Zr₄ZnCuRu₂ [I4/mmm]; ML-r²SCAN; plasma frequency 3.5 eV
Sc₃₅TaSb₆As₁₂P₁₈ [P3m1]; ML-r²SCAN; bulk elastic modulus 95 GPa